Rough figures, taken from calculations and perturbed at random

approximate HSE06 predicts that F on O's site next to interstitial O in ferroelectric orthorhombic HfO2 (remark: the host may rearrange around F_O–O_i(-3)) has a binding energy for F_O(-1) + O_i(-2) → F_O–O_i(-3) of 1.1 eV.
approximate HSE06 predicts that the Ge_C-O_C complex in diamond has a ε(-1/-2) above the valence band maximum of 4.91 eV.
approximate HSE06 predicts that the F_O substitutional defect and the Ga-on-Al substitution on neighbouring sites in α-Al2O3 (R-3c) has a binding energy associated with F_O(+1) + Ga_Al(0) → F_O–Ga_Al(+1) of 0.21 eV.
approximate HSE06 predicts that As at a site normally held by Ga next to the As-on-Ga substitution in zinc-blende GaAs (F-43m) has a position of the +3/+2 level above the VBM of 0.23 eV.
approximate HSE06 gives F substituting for O paired with a H interstitial in alpha-quartz SiO2 (P3221) a charge-conserving binding energy for F_O(+1) + H_i(-1) → F_O–H_i(0) of 3.38 eV.
approximate r2SCAN gives the interstitial F atom in the -1 charge state in hafnon, HfSiO4 a migration enthalpy (along [0 0 1]) of 0.05 eV.
approximate HSE06 gives O at a N site next to an extra, interstitial H atom in wurtzite GaN (P63mc) a +2/0 transition level relative to the CBM (downward) of 1.37 eV.
approximate r2SCAN gives the 0 state of the interstitial Zn atom in Si (Fd-3m) (diamond-cubic) a rate-limiting migration barrier (in all three dimensions) of 1.14 eV.
approximate HSE06 gives the 0 state of Pd interstitial in ZrSiO4 (zircon-type) a migration enthalpy (along [0 0 1]) of 0.1 eV.
approximate HSE06 gives the first-neighbour pair formed by the Si monovacancy and a vacancy on the Si sublattice in 4H-SiC (P63mc) (remark: v_Si–v_Si(-1) can rearrange into a lower defect; v_Si–v_Si(-2) can rearrange into a lower defect; the host may rearrange around v_Si–v_Si(-1)) a ε(-1/-2) above the valence band maximum of 2.33 eV.
approximate r2SCAN predicts that interstitial Ru atoms in charge state 0 in Ge (Fd-3m) (diamond-cubic, unpaired electrons: 2) has a migration barrier (in all three dimensions) of 0.67 eV.
approximate HSE06 gives one Mg atom in place of a host Hf atom as a nearest neighbour of W substituting for Hf in HfZrO4 (Pc) (an ordered alloy) an energy gain upon Mg_Hf(-2) + W_Hf(0) → Mg_Hf–W_Hf(-2) of -0.48 eV.
approximate HSE06 gives a Ga interstitial in β-Ga2O3 (C2/m) a transition level above valence band (+3/+1) of 3.45 eV.
approximate HSE06 predicts that a single Si atom replacing Ga and one O atom in an interstitial position side by side in crystalline InGaZnO4, with Ga and Zn ordered in rows has a binding energy at E_F = the conduction band's bottom of 1.58 eV.
approximate HSE06 gives substitutional niobium on the zirconium sublattice paired with scandium in place of one zirconium atom in baddeleyite (ZrO2) an energy gain upon Nb_Zr(+1) + Sc_Zr(0) → Nb_Zr–Sc_Zr(+1) of 0.42 eV.
approximate HSE06 predicts that the first-neighbour pair formed by C occupying one N site and Ge on the Al sublattice in 2H-AlN has a complex binding energy with E_F at the conduction band's bottom of 0.01 eV.
approximate HSE06 gives the F_O-Ge_La pair in hexagonal La2O3 a Fermi-level-dependent binding energy at mid-gap of 0.01 eV.
approximate r2SCAN predicts that the Sn interstitial with charge 0 in SiGe, ordered as zinc blende (the real alloy is random) has a migration barrier (in all three dimensions) of 1.28 eV.
approximate r2SCAN gives the -2 state of interstitial O atoms in BN (hexagonal) a long-range migration barrier (within the (0 0 1) plane) of 1.17 eV.